Values estimated by a neural network for possibly hypothetical materials (not simulated directly)

With ML-r2SCAN+rVV10, we obtain for amorphous La2O3-HfO2-BaO (molar ratio 47.1:41.2:11.8) (remark: a learned potential made the glass) a Young's modulus of 84 GPa.
Calculations on amorphous Si0.47La0.34Y0.14Zr0.05O1.26N0.33 with ML-r2SCAN+rVV10 (remark: a learned potential made the glass) yield a Young's modulus of 94 GPa.